Compound	Theory	Remark	Result
PbGeO3/SrHfO3, strained to SrTiO3 (001)	an ML model of a dielectric-dependent hybrid with spin–orbit coupling	this method failed a lab check	valence band offset E_v(PbGeO3) − E_v(SrHfO3) 1.1 eV
β-Al0.75In0.5Ga0.75O3/β-In0.25Ga1.75O3, strained to β-Al1.5Ga0.5O3 (−201)	an ML model of a dielectric-dependent hybrid with spin–orbit coupling	this method failed a lab check	valence band offset E_v(β-Al0.75In0.5Ga0.75O3) − E_v(β-In0.25Ga1.75O3) 0.2 eV
SrZrO3/K0.5Ag0.5Ta0.75Sb0.25O3 on PbZr0.25Ti0.75O3(001)	an ML model of a dielectric-dependent hybrid with spin–orbit coupling	this method failed a lab check	valence band offset E_v(SrZrO3) − E_v(K0.5Ag0.5Ta0.75Sb0.25O3) -0.4 eV
β-AlGaO3/β-Al0.75Ga1.25O3, strained to β-In0.5Ga1.5O3 (−201)	an ML model of a dielectric-dependent hybrid with spin–orbit coupling	this method failed a lab check	valence band offset E_v(β-AlGaO3) − E_v(β-Al0.75Ga1.25O3) -0.1 eV
PbHfO3/SrZr0.5Ge0.5O3, strained to PbZr0.75Sn0.25O3 (001)	an ML model of a dielectric-dependent hybrid with spin–orbit coupling	this method failed a lab check	valence band offset E_v(PbHfO3) − E_v(SrZr0.5Ge0.5O3) 1.1 eV
β-Al0.5In0.25Ga1.25O3/β-In0.5Ga1.5O3, strained to β-Ga2O3 (−201)	an ML model of a dielectric-dependent hybrid with spin–orbit coupling	this method failed a lab check	valence band offset E_v(β-Al0.5In0.25Ga1.25O3) − E_v(β-In0.5Ga1.5O3) -0.2 eV
BiAl0.25Sc0.75O3/NaSbO3 on GdScO3(001)	an ML model of a dielectric-dependent hybrid with spin–orbit coupling	this method failed a lab check	valence band offset E_v(BiAl0.25Sc0.75O3) − E_v(NaSbO3) 1.5 eV
La0.5Y0.5Al0.25Sc0.75O3/K0.5Na0.5NbO3 on NaSbO3(001)	an ML model of a dielectric-dependent hybrid with spin–orbit coupling	this method failed a lab check	valence band offset E_v(La0.5Y0.5Al0.25Sc0.75O3) − E_v(K0.5Na0.5NbO3) 0.1 eV
La0.5Y0.5GaO3/BiAlO3, strained to SrTiO3 (001)	an ML model of a dielectric-dependent hybrid with spin–orbit coupling	this method failed a lab check	valence band offset E_v(La0.5Y0.5GaO3) − E_v(BiAlO3) -0.8 eV
LaInO3/Ba0.5Ca0.5HfO3, strained to LaYO3 (001)	an ML model of a dielectric-dependent hybrid with spin–orbit coupling	this method failed a lab check	valence band offset E_v(LaInO3) − E_v(Ba0.5Ca0.5HfO3) 0.6 eV
β-Al1.25In0.5Ga0.25O3/β-Al1.25In0.25Ga0.5O3, strained to β-Ga2O3 (001)	an ML model of a dielectric-dependent hybrid with spin–orbit coupling	this method failed a lab check	valence band offset E_v(β-Al1.25In0.5Ga0.25O3) − E_v(β-Al1.25In0.25Ga0.5O3) 0.1 eV
β-Al0.75Ga1.25O3/β-Al1.5In0.25Ga0.25O3, strained to β-Al0.75Ga1.25O3 (001)	an ML model of a dielectric-dependent hybrid with spin–orbit coupling	this method failed a lab check	valence band offset E_v(β-Al0.75Ga1.25O3) − E_v(β-Al1.5In0.25Ga0.25O3) 0.2 eV
CaHf0.25Sn0.75O3/Ba0.5Pb0.5Zr0.5Sn0.5O3, strained to LaInO3 (001)	an ML model of a dielectric-dependent hybrid with spin–orbit coupling	this method failed a lab check	valence band offset E_v(CaHf0.25Sn0.75O3) − E_v(Ba0.5Pb0.5Zr0.5Sn0.5O3) -0.8 eV
LaGaO3/Ba0.5Pb0.5TiO3, strained to SrTiO3 (001)	an ML model of a dielectric-dependent hybrid with spin–orbit coupling	this method failed a lab check	valence band offset E_v(LaGaO3) − E_v(Ba0.5Pb0.5TiO3) -1.1 eV
PbTiO3/AgTa0.25Nb0.75O3, strained to PbZrO3 (001)	an ML model of a dielectric-dependent hybrid with spin–orbit coupling	this method failed a lab check	valence band offset E_v(PbTiO3) − E_v(AgTa0.25Nb0.75O3) 0.3 eV
PbZr0.5Ti0.5O3/BaZr0.5Ti0.5O3 on BiAl0.25Sc0.75O3(001)	an ML model of a dielectric-dependent hybrid with spin–orbit coupling	this method failed a lab check	valence band offset E_v(PbZr0.5Ti0.5O3) − E_v(BaZr0.5Ti0.5O3) 1.2 eV
β-Al0.5In0.25Ga1.25O3/β-Al1.25In0.5Ga0.25O3, strained to β-Al1.5Ga0.5O3 (−201)	an ML model of a dielectric-dependent hybrid with spin–orbit coupling	this method failed a lab check	valence band offset E_v(β-Al0.5In0.25Ga1.25O3) − E_v(β-Al1.25In0.5Ga0.25O3) 0.0 eV
SrGeO3/SrZr0.75Hf0.25O3, strained to Ca0.5Pb0.5HfO3 (001)	an ML model of a dielectric-dependent hybrid with spin–orbit coupling	this method failed a lab check	valence band offset E_v(SrGeO3) − E_v(SrZr0.75Hf0.25O3) 0.7 eV
Sr0.5Ca0.5SnO3/KNbO3, strained to NdYO3 (001)	an ML model of a dielectric-dependent hybrid with spin–orbit coupling	this method failed a lab check	valence band offset E_v(Sr0.5Ca0.5SnO3) − E_v(KNbO3) -0.8 eV
KTaO3/SrHf0.25Ti0.75O3 on KTaO3(001)	an ML model of a dielectric-dependent hybrid with spin–orbit coupling	this method failed a lab check	valence band offset E_v(KTaO3) − E_v(SrHf0.25Ti0.75O3) -0.2 eV
PbHf0.75Ti0.25O3/PbSnO3, strained to PrScO3 (001)	an ML model of a dielectric-dependent hybrid with spin–orbit coupling	this method failed a lab check	valence band offset E_v(PbHf0.75Ti0.25O3) − E_v(PbSnO3) 0.4 eV
KTaO3/SrHfO3, strained to SrHf0.75Ti0.25O3 (001)	an ML model of a dielectric-dependent hybrid with spin–orbit coupling	this method failed a lab check	valence band offset E_v(KTaO3) − E_v(SrHfO3) 0.4 eV
K0.5Na0.5NbO3/PbZr0.25Sn0.75O3 on KTaO3(001)	an ML model of a dielectric-dependent hybrid with spin–orbit coupling	this method failed a lab check	valence band offset E_v(K0.5Na0.5NbO3) − E_v(PbZr0.25Sn0.75O3) -0.5 eV
KNbO3/PbTiO3, strained to NdScO3 (001)	an ML model of a dielectric-dependent hybrid with spin–orbit coupling	this method failed a lab check	valence band offset E_v(KNbO3) − E_v(PbTiO3) -0.9 eV